# Approximate values from a learned model for materials that may not exist

With ML-r2SCAN+rVV10 with HSE06 band edges, we obtain for the LaOBr(001) (P4/nmm)/KAuO$_2$(010) (Pmmm) interface an E$_v$(LaOBr) - E$_v$(KAuO$_2$) of -3.51 eV.
With ML-r2SCAN+rVV10 with HSE06 band edges, we obtain for P42/mnm GeO2(100) on P-3m1 BaMg2Sb2(10-11) an E$_v$(GeO$_2$) - E$_v$(BaMg$_2$Sb$_2$) of -3.89 eV.